junction between InPSb (12.5% Sb) and InAlAs (25% In) on InP(001)
functional: ML-HSE06 with spin–orbit coupling
remark: this method failed a lab check
valence-band edge of InP0.875Sb0.125 above that of In0.25Al0.75As: 0.22 eV

MoSbOCl9 (space group #14)
functional: ML-r²SCAN+rVV10
electron band mass: 7.1 m_e

Ir(111)/WSSe monolayer (Se side down) contact
functional: ML-r²SCAN+rVV10 with HSE06 band edges
remark: this method failed a lab check
electron barrier height: 1.15 eV

NaBaCuF6 (space group P312)
functional: ML-HSE06
estimated VBM–CBM gap: 4.21 eV

WMoO3S (space group #187)
functional: ML-r²SCAN+rVV10
electron band mass: 0.74 m_e

Cs4LuSbCl12 (space group P4/mmm)
functional: ML-r²SCAN+rVV10
estimated VBM–CBM gap: 1.04 eV

LiGe3SbTe5(01-18) (space group #160)
functional: ML-r²SCAN+rVV10
valence band maximum below the vacuum level: 4.85 eV

CaGaO(BO3) (space group #37), Ge-for-B substitution
functional: ML-r²SCAN with HSE06 band edges
remark: further charges may be stable
(+1/0) charge transition level above the VBM: 4.01 eV

non-crystalline Al0.69Ta0.31O1.08N0.49
functional: ML-r²SCAN with HSE06's shift
remark: a learned potential made the glass; this method failed a lab check
estimated optical gap E_opt from Tauc extrapolation: 3.89 eV

Si6Tl5O (space group #12)
functional: ML-r2SCAN
estimated VBM–CBM gap: 0.00 eV

junction between GaAsSb (6.25% Sb) and GaAs on Si(001)
functional: ML-HSE06 with spin–orbit coupling
remark: this method failed a lab check
conduction-band edge of GaAs above that of GaAs0.9375Sb0.0625: 0.05 eV

La3Ni2Ge2N3 (space group #139)
functional: ML-r2SCAN
plasma frequency: 3.37 eV

ScZn on AlGaN2(000-1)
functional: ML-r2SCAN
interfacial energy γ: -0.55 J m-2

maricite-type AgMgVO4, I-for-O substitution
functional: ML-DD-RSH-CAM
remark: further charges may be stable
(+1/0) charge transition level above the VBM: 2.40 eV

Li2YScC2 (space group #115), Li–Y exchange defect, charge: 0
functional: ML-r2SCAN
formation energy of a close antisite pair: 1.86 eV

InSi9Pt2N3 (space group #9)
functional: ML-r2SCAN
estimated VBM–CBM gap: 0.19 eV